However they are worded, all statements below give machine-learned estimates of the named method's results, not calculations or measurements. Some random noise has been added.

Here the pair binding strength (energy by which the neutral pair lies below its separate neutral constituents) for H substituting for N directly beside a single Sr atom replacing B in BN (P63/mmc) is given by surrogate HSE06 as 4.6 eV.
If you need the minimum segregation energy (interface minus semiconductor interior, at the most favourable site) for the N-on-Si substitution at the buried interface of AuSn-covered Si(001) (remark: an idealized interface), surrogate r2SCAN gives -1.9 eV.
Surrogate HSE06 predicts the neutral-pair binding energy (positive when the pair is more stable than its separate neutral parts) for Ni at a site normally held by Si in the first coordination shell of Se occupying one Si site in SiGe, ordered as zinc blende (the real alloy is random) to be 1.4 eV.
Here the work of separation (relaxed separated slabs minus the joined interface, per unit area, with the impurity on its preferred side) for CrB-type TaB(111) covered first with C at 11.1 atoms per nm² and then with TiAl(101) (remark: this method has passed no lab check, and failed one on pairs that react) is given by surrogate r2SCAN+rVV10 as 3.96 J/m2.
Using surrogate HSE06, we find that the defect-pair binding energy for a single vanadium atom replacing Zn directly beside H substituting for Te in ZnTe (F-43m) (remark: all defects neutral) is 1.3 eV.
Question: For the Na_i defect held at a cluster of three Si substituted next to a vacancy in germanium, what is the capture energy (drop in energy on adding one neutral interstitial to the neutral cluster) in surrogate HSE06? Answer: about 1.2 eV.
